Bi12TiO20 [I23], Pm on Ti's site, in the growth that favours it most / ML-r2SCAN with HSE06 band edges (remark: further charges may be stable) / formation energy with Fermi level at valence band top (charge +2) 1.21 eV
Zn$_2$Ti$_4$Ba$_3$Ge$_6$N$_{10}$O$_{10}$(1 0 0) slab [Pbcn, No. 60] / ML-r²SCAN / predicted gap at face 2.01 eV
YCl3 [P-31m] / ML-r2SCAN+rVV10 and r2SCAN / strongest infrared line's intensity 432 km/mol
yttrium germanide (YGe$_2$) [R$\bar{3}$m, No. 166] / ML-r²SCAN / cohesive energy 4.55 eV/atom
Y$_4$Al$_{14}$PdRh intermetallic [C2/m, No. 12] / ML-r²SCAN / interband ε2 (1.5 eV) 31.7
manganese aluminum germanide (Mn$_5$Al$_{32}$Ge$_4$) [P4mm, No. 99] / ML-r2SCAN+rVV10 / largest atomic moment 2.13 μB
MoCaTeO$_6$ [P2$_1$2$_1$2, No. 18] / ML-r2SCAN+rVV10 and r2SCAN / electron polaron mass 5.6 m_e
Zr$_2$Fe$_3$Sn$_2$ intermetallic [R3m, No. 160] / ML-r²SCAN / cohesive energy 4.69 eV/atom
calcium magnesium rhodium arsenide (Ca$_2$MgRh$_4$As$_3$) [P$\bar{4}$m2, No. 115] / ML-r²SCAN / interband ε2 (3 eV) 9.3
rubidium lead selenide (Rb$_2$Pb$_2$Se$_3$) [C2/c, No. 15], (1 1 1)-oriented surface / ML-r²SCAN / predicted gap at face 1.50 eV
copper hafnium oxide (Cu$_2$HfO$_3$) [P2$_1$/c, No. 14] / ML-r²SCAN / distance to the next valence band 0.003 eV
Na8In2O7 [P21/c] / ML-r2SCAN+rVV10 shifted to the HSE06 gap / refractive index at long wavelengths 1.73